Estimated by a model fitted to DFT

| formula | method | remark | result |
|---|---|---|---|
| P42/mnm IrO2(100) on Cmc21 Ge2ON2(110) | ML-r2SCAN+rVV10 | this method failed a lab check: work of separation | ideal work of separation (W_sep) 1.81 J/m² |
| Os(0001) on CdF2(111) (fluorite structure) | ML-r2SCAN+rVV10 | this method failed a lab check: a work of adhesion's change between two substrates | separation work 1.15 J/m² |